Estimated by a model fitted to DFT

{"formula": "Nb3Te(111)/Sb2Te3(0001) interface", "xc": "surrogate r²SCAN+rVV10", "remark": "this method failed a lab check: work of separation", "ideal work of separation (W_sep) [J m⁻²]": 2.29}
{"formula": "TbMg(100)/ZrMo2(111) interface", "xc": "surrogate r²SCAN+rVV10", "ideal work of separation (W_sep) [J m⁻²]": 3.4}
{"formula": "YB-terminated YB2(11−21)/K(110) interface", "xc": "surrogate r²SCAN+rVV10", "remark": "this method has passed no lab check, and failed one on pairs that react", "separation work [J m⁻²]": 0.87}
{"formula": "RuB2(110)/Na(110) interface", "xc": "surrogate r²SCAN+rVV10", "remark": "this method has passed no lab check, and failed one on pairs that react", "separation work [J m⁻²]": 1.79}
{"formula": "NaBiO3(0001)/BeO(0001)A interface", "xc": "surrogate r²SCAN+rVV10", "ideal work of separation (W_sep) [J m⁻²]": 1.47}
{"formula": "Fe(100)/Mn5Ge3(10-10) interface", "xc": "surrogate r²SCAN+rVV10", "ideal work of separation (W_sep) [J m⁻²]": 3.35}
{"formula": "AuBr(001)/AlF3(10-11) interface", "xc": "surrogate r²SCAN+rVV10", "ideal work of separation (W_sep) [J m⁻²]": 0.19}
{"formula": "Sc-terminated ScB2(11−21)/Sb(0001) interface", "xc": "surrogate r²SCAN+rVV10", "remark": "this method has passed no lab check, and failed one on pairs that react", "separation work [J m⁻²]": 1.36}